Estimates for ideal, clean interfaces

Crystal  Functional  Remark  Interfacial work of separation [J m-2]
F-43m InSb(111)A on Pnnm InS(010)  ML-predicted r2SCAN+rVV10  -  1
ZrIr3(100) on a Ni3P(100) substrate  ML-predicted r2SCAN+rVV10  -  4.25
ZrTe5(010) on a Th2N2Te(101) substrate  ML-predicted r2SCAN+rVV10  this method failed a lab check: work of separation  0.52
TiAl(110) on an InGaP2(100) [zincblende (110)] substrate  ML-predicted r2SCAN+rVV10  this method failed a lab check: work of separation  2.05
Ti2O3(0001) on a VNi3(112) substrate  ML-predicted r2SCAN+rVV10  -  2.7
NiSb(10-10) on a VIr3(110) substrate  ML-predicted r2SCAN+rVV10  -  2.85
Rh2P(111) on a RaF2(111) substrate  ML-predicted r2SCAN+rVV10  this method failed a lab check: work of separation  1.12
KZnF3(100) on a PtF4(100) substrate  ML-predicted r2SCAN+rVV10  -  0.52
SrPd5(10-10) on a WS2(0001) substrate  ML-predicted r2SCAN+rVV10  this method failed a lab check: work of separation  1.11
Rh(001) on a zircon-type HfSiO4(100) substrate  ML-predicted r2SCAN+rVV10  this method failed a lab check: a work of adhesion's change between two substrates  1.25
TiIr3(110) on a TaRu(101) substrate  ML-predicted r2SCAN+rVV10  -  5.63
P6/mmm NbB2(10-11) on P63/mmc V2AlC(0001)  ML-predicted r2SCAN+rVV10  -  4.59